ML-HSE06 predicts that the (10-10) surface of Ba3CaNb2O9 (space group P-3m1) (from the bulk band edges) has a VBM depth below vacuum of 5.01 eV.
ML-r2SCAN predicts that the (0001) surface plane of rhombohedral BaCa2V2O8 (space group R-3) (from the bulk band edges) has a VBM depth below vacuum of 5.52 eV.
ML-HSE06 gives the (100) surface plane of tetragonal Cs2AuBi (space group P4_2/m) (from the bulk band edges) a VBM depth below vacuum of 2.05 eV.
ML-r2SCAN predicts that the (100) surface of Sr3Ca9TeN10 (space group C2/m) (from the bulk band edges) has a VBM depth below vacuum of 2.59 eV.
ML-HSE06 gives the (001) surface plane of triclinic C30H28O4S4 (space group P-1) (from the bulk band edges) a VBM depth below vacuum of 5.28 eV.
ML-r2SCAN gives the (21-30) surface plane of hexagonal Na4VCr3O14 (space group P6_3mc) (from the bulk band edges) a VBM depth below vacuum of 7.10 eV.
ML-HSE06 predicts that the (110) surface plane of orthorhombic CdBe2Se3 (space group Fdd2) (from the bulk band edges) has a VBM depth below vacuum of 6.26 eV.
ML-r2SCAN gives the (100) surface plane of triclinic Ba3Y4O9 (space group P-1) (from the bulk band edges) a VBM depth below vacuum of 3.99 eV.
ML-HSE06 predicts that the (100) surface plane of monoclinic V2Mo2O11 (space group P2_1) (from the bulk band edges) has a VBM depth below vacuum of 9.26 eV.
ML-HSE06 gives the (201) surface plane of orthorhombic Ca2BiO2(PO4) (space group Cmc2_1) (from the bulk band edges) a VBM depth below vacuum of 6.12 eV.
ML-r2SCAN predicts that the (010) surface plane of monoclinic Y2CuGe2O8 (space group Cm) (from the bulk band edges) has a VBM depth below vacuum of 6.64 eV.
ML-HSE06 gives the (110) surface of NiAlTaO5 (space group C2/c) (from the bulk band edges) a VBM depth below vacuum of 7.73 eV.
ML-HSE06 predicts that the (101) surface plane of monoclinic Mn4O(PO4)2 (space group P2_1/c) (from the bulk band edges) has a VBM depth below vacuum of 6.42 eV.
ML-r2SCAN predicts that the (100) surface of Ba2MgWO6 (space group I4/m) (from the bulk band edges) has a VBM depth below vacuum of 6.27 eV.
ML-HSE06 predicts that the (101) surface plane of orthorhombic Y2Se2Te (space group Immm) (from the bulk band edges) has a VBM depth below vacuum of 5.69 eV.
ML-HSE06 predicts that the (110) surface plane of tetragonal Ra3Fe2O6 (space group I4/mmm) (from the bulk band edges) has a VBM depth below vacuum of 4.83 eV.
ML-HSE06 gives the (10-2) surface plane of monoclinic Ge8H8I2CoN2S2 (space group C2/c) (from the bulk band edges) a VBM depth below vacuum of 5.29 eV.
ML-r2SCAN gives the (100) surface plane of cubic ZnBr2 (space group Pa-3) (from the bulk band edges) a VBM depth below vacuum of 7.09 eV.
ML-r2SCAN predicts that the (010) surface plane of triclinic Rb2H7P3O9 (space group P-1) (from the bulk band edges) has a VBM depth below vacuum of 7.09 eV.
ML-r2SCAN+U predicts that the (001) surface plane of triclinic NaMnFeO4 (space group P-1) (from the bulk band edges) has a VBM depth below vacuum of 3.61 eV.
ML-HSE06 predicts that the (010) surface plane of triclinic Ag2W2O7 (space group P-1) (from the bulk band edges) has a VBM depth below vacuum of 7.38 eV.
ML-r2SCAN predicts that the (110) surface plane of tetragonal CuCr2O4 (space group I4_1/amd) (from the bulk band edges) has a VBM depth below vacuum of 5.04 eV.
ML-HSE06 predicts that the (100) surface plane of tetragonal Ba2CaSi2O5Br4 (space group P42_12) (from the bulk band edges) has a VBM depth below vacuum of 7.17 eV.
ML-HSE06 gives the (100) surface plane of orthorhombic CaLa2O4 (space group Pnma) (from the bulk band edges) a VBM depth below vacuum of 4.96 eV.